Q: What does ML-r²SCAN+rVV10 give for Cd2GeAs4 (space group Pnma)?
A: The C44 is 23 GPa.

Task: estimate the ML-DFT (r2SCAN) result for Y4ScPd5 (space group P4/mmm).
Answer: lightness (L*) 76

Q: What does ML-DFT (r2SCAN) give for Ca2Pd3PtGa4 (space group P-4m2)?
A: The ⟨ε2^inter⟩ (800–2500 nm) is 49.

Task: estimate the ML-DFT (r2SCAN) result for Ca2Sc4Ga3B3RuRh7 (space group I-4m2).
Answer: unscreened free-electron (Drude) plasma energy 2.8 eV

Task: estimate the ML-hybrid DFT (HSE06) result for RbZnPoAt (space group Pc).
Answer: predicted minimum vertical band gap in the presence of SOC 0.9 eV

Q: What does ML-DFT (r2SCAN) give for BiIn2MoO8 (space group Cmmm)?
A: The ΔHf (incl. SOC) is -1.6 eV per atom.

Task: estimate the ML-DFT (r2SCAN) result for ReIrAl3 (space group P3m1).
Answer: absorptive part of the interband relative permittivity at 1.25 eV 15

Task: estimate the ML-DFT (r2SCAN) result for WMoB (space group Amm2).
Answer: lightness (L*) 79